Surrogate-model predictions for materials that may not exist (not calculations)

rhombohedral ordered Mg0.75Zn0.25Ni5 [No. 160] by ML-DFT-r2SCAN => Young's modulus (Y) 217 GPa
triclinic BaTlCu2Sb2AsS8 [No. 2] by ML-r2SCAN+rVV10 => Young's modulus (Y) 34 GPa
cubic Hf7Pt8AlSb8 [No. 216] by ML-DFT-r2SCAN => Young's modulus (Y) 144 GPa
rhombohedral Ba8PtGa5 [No. 160] by ML-DFT-r2SCAN => Young's modulus (Y) 24 GPa
orthorhombic UVC2 [No. 62] by ML-DFT-r2SCAN => Young's modulus (Y) 352 GPa
orthorhombic MgZn2Ga5 [No. 71] by ML-DFT-r2SCAN => Young's modulus (Y) 34 GPa
K2BeF4 [Pnma] by ML-DFT-r2SCAN => Young's modulus (Y) 47 GPa
tetragonal Zr2AlSi2 [No. 127] by ML-DFT-r2SCAN => Young's modulus (Y) 195 GPa
VRe4H5 [C2/m] by ML-DFT-r2SCAN => Young's modulus (Y) 306 GPa
hexagonal Ta6MnTi2 [No. 189] by ML-DFT-r2SCAN => Young's modulus (Y) 178 GPa
CaIrSn [P4/nmm] by ML-DFT-r2SCAN => Young's modulus (Y) 94 GPa
monoclinic Ag2Ni3Mn3FeAl(AsO4)2(NbO4)4 [No. 5] by ML-r2SCAN+U => Young's modulus (Y) 138 GPa
cubic RhPdP [No. 216] by ML-DFT-r2SCAN => Young's modulus (Y) 139 GPa
tetragonal Nb4Sb3 [No. 139] by ML-DFT (LDA) => Young's modulus (Y) 156 GPa
hexagonal Sc3S2In3 [No. 189] by ML-DFT-r2SCAN => Young's modulus (Y) 109 GPa
orthorhombic ZnNp2Au6 [No. 31] by ML-r2SCAN+U+rVV10 => Young's modulus (Y) 72 GPa